Estimates for ideal, clean interfaces

{"formula": "YZn(111) on Ti₂AlC(0001)", "xc": "ML-r²SCAN+rVV10", "work of separation W_sep [J m⁻²]": 3.18}
{"formula": "Sb₂S₃(100) on WO₃(001)", "xc": "ML-r²SCAN+rVV10", "work of separation W_sep [J m⁻²]": 0.21}
{"formula": "ZrRh₃(100) on TaON(111)", "xc": "ML-r²SCAN+rVV10", "remark": "this method failed a lab check: work of separation", "work of separation W_sep [J m⁻²]": 2.62}
{"formula": "In(101) on Ag₂F(101̄0)", "xc": "ML-r²SCAN+rVV10", "work of separation W_sep [J m⁻²]": 1.48}
{"formula": "I4/mcm Hf2Si(001) on P4/mmm TaRu(101)", "xc": "ML-r²SCAN+rVV10", "work of separation W_sep [J m⁻²]": 4.25}
{"formula": "Ba₂CaWO₆(110) on PbClF(001)", "xc": "ML-r²SCAN+rVV10", "work of separation W_sep [J m⁻²]": 0.68}
{"formula": "P63mc CdSe(11-20) on P3121 GeO2(10-11)", "xc": "ML-r²SCAN+rVV10", "work of separation W_sep [J m⁻²]": 0.72}
{"formula": "Be(0001) on TaC(110) (rock salt structure)", "xc": "ML-r²SCAN+rVV10", "remark": "this method has passed no lab check, and failed one on pairs that react", "work of separation W_sep [J m⁻²]": 3.96}